Approximate values: calculated results with some random noise added.

At the approximate DFT (r2SCAN) level, the E(Si site, 6th atomic layer of Si) − E(main interface site) for a substitutional Sn impurity (Ge or Si site) at the Si0.5Ge0.5-on-Si(111) interface (1.95 x 10^14 cm^-2) (remark: the alloy is an ordered stand-in) is 0.01 eV.
Checked the approximate r²SCAN with HSE06 band edges Schottky barrier height for holes for ScIr on AlN(000-1) (remark: this method failed its lab check) and got 3.07 eV.
Based on approximate r²SCAN+rVV10 with HSE06 band edges, the conduction band discontinuity ΔE_c (positive if higher in MoTe2) for the MoTe2/MgPSe3 vdW heterojunction is estimated at about -0.5 eV.
Using approximate hybrid DFT (HSE06), we find that the migration barrier for 3D percolation for Co_i migration in cubic Y3Al5O12 (Ia-3d, garnet, q = +3, unpaired electrons: 4) is 1.1 eV.
For substitutional P on the As site at the In0.5Al0.5As/In0.5Ga0.5As(001) interface (1.44 x 10^14 cm^-2), the ΔE_seg (In0.5Ga0.5As bulk → interface) at the approximate hybrid DFT (HSE06) level of theory is about -0.2 eV.
The approximate DFT (r2SCAN) result for the formation energy of a vacancy of the gallium–vacancy pair moving on the rhodium sublattice in Rh is about 2.12 eV.
Result for PdS2 on ZrS2, approximate r²SCAN+rVV10 with HSE06 band edges level, conduction band discontinuity ΔE_c (positive if higher in PdS2): about 0.66 eV.
Applied to Zr on La's site in hexagonal La2O3 (P-3m1) (remark: a level of Zr_La(0) may be missing), approximate PBE0 gives the metastable E(+1/0) - E_VBM as 4.89 eV.
For AlP(001) with a RuZn3 overlayer (remark: this method failed its lab check), we find the approximate r²SCAN with HSE06 band edges Schottky barrier height for electrons to be about 0.98 eV.
With the approximate dielectric-dependent hybrid+SOC functional, the valence band discontinuity ΔE_v (positive if higher in K0.5Ag0.5NbO3) for Ag0.5K0.5NbO3/LaScO3 grown on LaScO3(001) works out to about 0.45 eV.
Applied to P substituting for Si in the film (site 24, 6 Ti and 3 Si neighbors) of the amorphous Ti0.50Si0.50/Si contact (wide sample 7), approximate HSE06+SOC gives the segregation energy ΔE_seg vs. bulk as about -0.9 eV.
Within the approximate DFT (r2SCAN) approximation, the energy at the Ge site in the second atomic layer of Si0.75Ge0.25 relative to the main interface site for Se in place of Ge or Si at the interface of Si0.75Ge0.25 on Si(110) (1.19×10¹⁴ per cm²) (remark: the alloy is an ordered stand-in) takes the value about 0.05 eV.
The approximate hybrid DFT (HSE06) functional places the E(+1/0) - E_VBM for the complex formed by chlorine at the sulfur position and the sulfur vacancy in 2H-WS2 at about 0.24 eV.
